Estimates, from a fitted model

Columns: ML-estimated lattice parameter a [nm]; ML-estimated Debye temperature [K]; ML-estimated formation enthalpy [eV per atom]
ScPAu2 (space group Fm-3m) | 0.5443 190 -0.73
BaIn₃ (space group No. 166) | 0.5808 190 -0.43
Cd₀.₁₅Mg₀.₈₅GeTeO₆ (space group No. 163) | 0.4997 500 -1.8
Cu₀.₉₅Pd₀.₀₅ (space group No. 229) | 0.6200 340 -0.02
NaPO2 (space group R-3m) | 0.703 390 -2.2
InGe₀.₀₈Pd₁.₂₅Bi₀.₉₂ (space group No. 216) | 0.816 180 -0.40
LaFe₃Al₀.₁₆B₃.₈₄O₁₂ (space group No. 155) | 0.958 530 -2.5
ClTbTe (space group No. 129) | 0.4511 230 -2.0
Gd₁.₈₅Ho₀.₁₅Zr₂O₇ (space group No. 227) | 1.044 510 -3.8
Mn₃Dy (space group No. 221) | 0.4954 300 -0.11
MnBi₂O₄ (space group No. 141) | 0.842 240 -1.5
HfFe (space group No. 194) | 0.3265 350 -0.29
Ba2LiCI3N2 (space group Fd-3m) | 1.021 150 -1.3
Ba3F6I3In (space group P63/m) | 0.834 180 -3.1
SrZrP2O8 (space group P-3m1) | 0.6165 460 -3.2
Ca₀.₇₉Zn₀.₂₁S (space group No. 225) | 0.768 380 -2.1
V₀.₀₆Pt₀.₉₄ (space group No. 225) | 0.5538 240 -0.03
Si₀.₆₄Co₀.₃₆O₂ (space group No. 136) | 0.4994 680 -2.3
La4MgS (space group F-43m) | 1.136 190 -0.77
Co₁₀Cu₄₀Fe₄₀V₁₀ (space group No. 225) | 0.4211 380 0.04
Ce2SeN2O2 (space group P-3m1) | 0.4769 340 -2.4
La₄Pb₃Se₆O₆ (space group No. 148) | 0.4945 220 -2.1
SrMnSbF (space group P4/nmm) | 0.4315 250 -2.0
GdNi₃Si₀.₂₄Pt₀.₇₆ (space group No. 221) | 0.4388 310 -0.54